Estimates, from a fitted model

Columns: ML-estimated volume per atom [Å³]; ML-estimated Debye θ [K]; ML-estimated Young's modulus [GPa]; ML-estimated thermal conductivity [W m⁻¹ K⁻¹]; ML-estimated incompressibility [GPa]
CsSrO | 39.9 124 15 3.1 15.4
CsTe2NO4F2 | 18.08 184 33 0.71 23.5
Rb2SCl6 | 27.2 177 21 0.8 16.0
Cu0.665In0.5969Sc0.0381Ge0.36O2 | 12.42 381 120 3.4 145
Pr3GaO6 | 15.12 385 140 2.5 134
Br2C3Ca3 (Cmcm, orthorhombic) | 20.8 294 52 3.1 42.5
CaGaAs2 | 22.9 279 73 2.2 57
YHf2Al4 (I4/mmm) | 19.27 378 170 19 102
Na2VPH6SO5 | 10.68 399 49 1.3 33.7
Sn0.4Te0.6Cl2 | 30.9 151 19 0.9 14.2
Na3Co2BiO6 | 11.58 384 130 2.6 99
Ge2H9NO8 | 9.39 381 39 1.3 30.7
Ag2MgFeC6N6O2 (P21/c, monoclinic) | 17.91 249 30 2.1 28.5
Mn3As2Sn2 | 19.53 247 78 5.2 54
Li3GaSb2 | 21.4 290 61 3.8 35.6
KCu5As2O16 | 14.36 293 47 3.1 36.2
SrTmAgSe3 | 25.0 217 69 1.0 52
ZnH10C4Se2Cl2 | 13.05 208 14 1.6 11.0
OsH5C5BrClO4 | 13.52 211 19 1.9 12.3
Eu1.6Lu0.4Mn2O7 | 11.19 501 230 3.2 205
C4H4EuBr4O2S | 18.28 166 17 1.4 12.5
TaCoVO(PO4)2 | 11.88 458 150 2.8 107
BaMgY2O5 | 13.98 460 180 2.4 124
PrF3(SeO2)3 | 15.27 249 45 1.2 34.9